Q: What does an ML model of a dielectric-dependent hybrid + spin-orbit coupling give for a LaInO3/KNb0.5Ta0.5O3 heterostructure on a (001) SrZr0.25Ti0.75O3 substrate (remark: this method failed a lab check)?
A: The conduction band discontinuity ΔEc (positive if higher in KTa0.5Nb0.5O3) is -1.90 eV.

Q: What does an ML model of a dielectric-dependent hybrid + spin-orbit coupling give for a PbTiO3/BiSc0.75Al0.25O3 heterostructure on a (001) SrTiO3 substrate (remark: this method failed a lab check)?
A: The conduction band discontinuity ΔEc (positive if higher in BiAl0.25Sc0.75O3) is 0.84 eV.

Q: What does an ML model of a dielectric-dependent hybrid + spin-orbit coupling give for a NaTaO3/YLu0.75Ga0.25O3 heterostructure on a (001) K0.5Ag0.5SbO3 substrate (remark: this method failed a lab check)?
A: The conduction band discontinuity ΔEc (positive if higher in YGa0.25Lu0.75O3) is 2.31 eV.

Task: estimate the ML model of a dielectric-dependent hybrid + spin-orbit coupling result for a BaSn0.75Hf0.25O3/AgNbO3 heterostructure on a (001) LaInO3 substrate (remark: this method failed a lab check).
Answer: conduction band discontinuity ΔEc (positive if higher in AgNbO3) -1.27 eV

Task: estimate the ML model of a dielectric-dependent hybrid + spin-orbit coupling result for SrHf0.5Sn0.5O3/Sr0.5Pb0.5HfO3 on Sr0.5Pb0.5Hf0.5Sn0.5O3(001) (remark: this method failed a lab check).
Answer: conduction band discontinuity ΔEc (positive if higher in Sr0.5Pb0.5HfO3) -1.03 eV

Task: estimate the ML model of a dielectric-dependent hybrid + spin-orbit coupling result for a KTaO3/AgNbO3 heterostructure on a (001) LaGaO3 substrate (remark: this method failed a lab check).
Answer: conduction band discontinuity ΔEc (positive if higher in AgNbO3) -0.62 eV

Task: estimate the ML model of a dielectric-dependent hybrid + spin-orbit coupling result for a PbTi0.5Sn0.5O3/BaGe0.25Sn0.75O3 heterostructure on a (001) Ba0.5Pb0.5Hf0.25Sn0.75O3 substrate (remark: this method failed a lab check).
Answer: conduction band discontinuity ΔEc (positive if higher in BaSn0.75Ge0.25O3) -1.98 eV

Task: estimate the ML model of a dielectric-dependent hybrid + spin-orbit coupling result for a NaNb0.25Ta0.75O3/NaNb0.5Ta0.5O3 heterostructure on a (001) KNb0.75Sb0.25O3 substrate (remark: this method failed a lab check).
Answer: conduction band discontinuity ΔEc (positive if higher in NaTa0.5Nb0.5O3) -0.14 eV

Task: estimate the ML model of a dielectric-dependent hybrid + spin-orbit coupling result for β-Al0.25In0.25Ga1.5O3/β-Al1.25Ga0.75O3 on β-Ga2O3(010) (remark: this method failed a lab check).
Answer: conduction band discontinuity ΔEc (positive if higher in β-Al1.25Ga0.75O3) 1.29 eV

Q: What does an ML model of a dielectric-dependent hybrid + spin-orbit coupling give for β-Al0.25In0.5Ga1.25O3/β-Al1.25In0.25Ga0.5O3 on β-Ga2O3(−201) (remark: this method failed a lab check)?
A: The conduction band discontinuity ΔEc (positive if higher in β-Al1.25In0.25Ga0.5O3) is 0.80 eV.

Task: estimate the ML model of a dielectric-dependent hybrid + spin-orbit coupling result for a KNbO3/BaSn0.5Hf0.5O3 heterostructure on a (001) BaSnO3 substrate (remark: this method failed a lab check).
Answer: conduction band discontinuity ΔEc (positive if higher in BaHf0.5Sn0.5O3) 3.36 eV

Task: estimate the ML model of a dielectric-dependent hybrid + spin-orbit coupling result for a β-Ga1.75In0.25O3/β-In0.5Al1.5O3 heterostructure on a (−201) β-In0.5Ga1.5O3 substrate (remark: this method failed a lab check).
Answer: conduction band discontinuity ΔEc (positive if higher in β-Al1.5In0.5O3) 1.04 eV

Task: estimate the ML model of a dielectric-dependent hybrid + spin-orbit coupling result for a Ba0.5Ca0.5Hf0.25Sn0.75O3/CaTi0.5Hf0.5O3 heterostructure on a (001) SrTiO3 substrate (remark: this method failed a lab check).
Answer: conduction band discontinuity ΔEc (positive if higher in CaHf0.5Ti0.5O3) -0.01 eV

Q: What does an ML model of a dielectric-dependent hybrid + spin-orbit coupling give for an YScO3/SrSn0.5Zr0.5O3 heterostructure on a (001) BiSc0.75In0.25O3 substrate (remark: this method failed a lab check)?
A: The conduction band discontinuity ΔEc (positive if higher in SrZr0.5Sn0.5O3) is -0.39 eV.

Q: What does an ML model of a dielectric-dependent hybrid + spin-orbit coupling give for a KNb0.5Ta0.5O3/PbTi0.25Sn0.75O3 heterostructure on a (001) K0.5Ag0.5TaO3 substrate (remark: this method failed a lab check)?
A: The conduction band discontinuity ΔEc (positive if higher in PbSn0.75Ti0.25O3) is 0.79 eV.

Q: What does an ML model of a dielectric-dependent hybrid + spin-orbit coupling give for an Y0.5Bi0.5Sc0.75Lu0.25O3/Ba0.5Sr0.5Hf0.75Ti0.25O3 heterostructure on a (001) KTa0.25Nb0.75O3 substrate (remark: this method failed a lab check)?
A: The conduction band discontinuity ΔEc (positive if higher in Ba0.5Sr0.5Hf0.75Ti0.25O3) is -0.78 eV.

Task: estimate the ML model of a dielectric-dependent hybrid + spin-orbit coupling result for a β-Ga1.5Al0.5O3/β-Al1.25In0.25Ga0.5O3 heterostructure on a (001) β-Al1.25Ga0.75O3 substrate (remark: this method failed a lab check).
Answer: conduction band discontinuity ΔEc (positive if higher in β-Al1.25In0.25Ga0.5O3) 0.22 eV

Q: What does an ML model of a dielectric-dependent hybrid + spin-orbit coupling give for β-Al1.25Ga0.75O3/β-Al0.75Ga1.25O3 on β-Al0.25Ga1.75O3(010) (remark: this method failed a lab check)?
A: The conduction band discontinuity ΔEc (positive if higher in β-Al0.75Ga1.25O3) is -0.53 eV.

Q: What does an ML model of a dielectric-dependent hybrid + spin-orbit coupling give for a Sr0.5Pb0.5Zr0.75Ti0.25O3/Ca0.5Ba0.5TiO3 heterostructure on a (001) SrTiO3 substrate (remark: this method failed a lab check)?
A: The conduction band discontinuity ΔEc (positive if higher in Ba0.5Ca0.5TiO3) is -0.84 eV.

Q: What does an ML model of a dielectric-dependent hybrid + spin-orbit coupling give for a NaTaO3/SrSn0.75Hf0.25O3 heterostructure on a (001) SrTiO3 substrate (remark: this method failed a lab check)?
A: The conduction band discontinuity ΔEc (positive if higher in SrHf0.25Sn0.75O3) is 0.99 eV.

Task: estimate the ML model of a dielectric-dependent hybrid + spin-orbit coupling result for Sr0.5Pb0.5Zr0.25Sn0.75O3/SrSnO3 on BaTiO3(001) (remark: this method failed a lab check).
Answer: conduction band discontinuity ΔEc (positive if higher in SrSnO3) -1.03 eV

Task: estimate the ML model of a dielectric-dependent hybrid + spin-orbit coupling result for β-Al0.25Ga1.75O3/β-Al0.25In0.5Ga1.25O3 on β-Al0.25In0.25Ga1.5O3(−201) (remark: this method failed a lab check).
Answer: conduction band discontinuity ΔEc (positive if higher in β-Al0.25In0.5Ga1.25O3) -0.12 eV

Q: What does an ML model of a dielectric-dependent hybrid + spin-orbit coupling give for a β-Ga1.75In0.25O3/β-Ga1.25Al0.75O3 heterostructure on a (001) β-Al1.25Ga0.75O3 substrate (remark: this method failed a lab check)?
A: The conduction band discontinuity ΔEc (positive if higher in β-Al0.75Ga1.25O3) is 0.97 eV.

Q: What does an ML model of a dielectric-dependent hybrid + spin-orbit coupling give for PbZrO3/Sr0.5Pb0.5HfO3 on BaHf0.75Sn0.25O3(001) (remark: this method failed a lab check)?
A: The conduction band discontinuity ΔEc (positive if higher in Sr0.5Pb0.5HfO3) is 0.93 eV.

Q: What does an ML model of a dielectric-dependent hybrid + spin-orbit coupling give for a β-Ga1.75In0.25O3/β-Ga0.75Al1.25O3 heterostructure on a (−201) β-Ga2O3 substrate (remark: this method failed a lab check)?
A: The conduction band discontinuity ΔEc (positive if higher in β-Al1.25Ga0.75O3) is 1.06 eV.

Q: What does an ML model of a dielectric-dependent hybrid + spin-orbit coupling give for PbSn0.25Ti0.75O3/SrHf0.5Ti0.5O3 on Ba0.5Ca0.5Hf0.75Ge0.25O3(001) (remark: this method failed a lab check)?
A: The conduction band discontinuity ΔEc (positive if higher in SrHf0.5Ti0.5O3) is 1.09 eV.

Task: estimate the ML model of a dielectric-dependent hybrid + spin-orbit coupling result for a KSb0.5Ta0.5O3/PbSnO3 heterostructure on a (001) KTa0.5Nb0.5O3 substrate (remark: this method failed a lab check).
Answer: conduction band discontinuity ΔEc (positive if higher in PbSnO3) -0.91 eV

Q: What does an ML model of a dielectric-dependent hybrid + spin-orbit coupling give for a β-Ga1.75In0.25O3/β-Ga1.5In0.5O3 heterostructure on a (010) β-Ga2O3 substrate (remark: this method failed a lab check)?
A: The conduction band discontinuity ΔEc (positive if higher in β-In0.5Ga1.5O3) is -0.27 eV.

Task: estimate the ML model of a dielectric-dependent hybrid + spin-orbit coupling result for a β-Ga1.5Al0.5O3/β-In0.5Al0.5GaO3 heterostructure on a (001) β-AlGaO3 substrate (remark: this method failed a lab check).
Answer: conduction band discontinuity ΔEc (positive if higher in β-Al0.5In0.5GaO3) -0.55 eV

Task: estimate the ML model of a dielectric-dependent hybrid + spin-orbit coupling result for BaZr0.75Ti0.25O3/SrSnO3 on SrTiO3(001) (remark: this method failed a lab check).
Answer: conduction band discontinuity ΔEc (positive if higher in SrSnO3) -0.25 eV

Q: What does an ML model of a dielectric-dependent hybrid + spin-orbit coupling give for a PbSn0.75Hf0.25O3/LaScO3 heterostructure on a (001) PrScO3 substrate (remark: this method failed a lab check)?
A: The conduction band discontinuity ΔEc (positive if higher in LaScO3) is 2.21 eV.

Q: What does an ML model of a dielectric-dependent hybrid + spin-orbit coupling give for a Ba0.5Sr0.5Zr0.75Ti0.25O3/SrSn0.75Zr0.25O3 heterostructure on a (001) Ba0.5Sr0.5Zr0.75Ti0.25O3 substrate (remark: this method failed a lab check)?
A: The conduction band discontinuity ΔEc (positive if higher in SrZr0.25Sn0.75O3) is 0.41 eV.